1. AuCu₅Y₆ (R3m, no. 160): ML-r2SCAN minimum plasma energy ħω_p 3.78 eV